Neural-network predictions for real and hypothetical materials:

- monoclinic C4H6K2MoO11 (space group P2_1): ML-HSE06 estimated electronic band gap 4.58 eV
- cubic Mg4B6O13 (space group I-43m): ML-HSE06 estimated electronic band gap 6.92 eV